| Compound | Symmetry | Case | Method | Remark | Result |
|---|---|---|---|---|---|
| amorphous SiO2/HfO2 with an oxide layer of 75% Pr and 25% Dy | - | - | ML-DFT (r2SCAN) | a learned potential made the glass; this method failed a lab check; the HfO2 is largely crystalline | ΔV_T -0.564 V |
| amorphous Bi68Sn21Ag11 oxide | - | - | ML-r2SCAN+rVV10 | a learned potential made the glass | density 7.98 g/cm3 |
| orthorhombic HfPbO4 | Cmmm, no. 65 | (100) surface plane, from the bulk band edges | ML-hybrid DFT (HSE06) | - | ionisation energy 8.41 eV |
| tetragonal CuH26C16I2N16 | I4_1/a, no. 88 | - | ML-hybrid DFT (HSE06) | - | estimated E_gap 3.18 eV |
| B2 PrMg(100)/orthorhombic Rh2S3(100) interface | - | - | ML-r2SCAN+rVV10 with HSE06 band edges | this method failed a lab check; 4f levels left out | electron Schottky barrier 0.42 eV |
| amorphous Y0.86Al0.07Zr0.07O1.535 | - | - | ML-r2SCAN+rVV10 | a learned potential made the glass | energy of formation -3.77 eV per atom |
| Sb3Ti/HfSiO4 interface | - | - | ML-DFT (r2SCAN) | a learned potential made the glass | unrelaxed work of separation 0.30 J/m2 |
| Hg in Rh at 500 K | - | - | ML-DFT (r2SCAN) | - | ΔG_seg at grain boundaries -0.73 eV |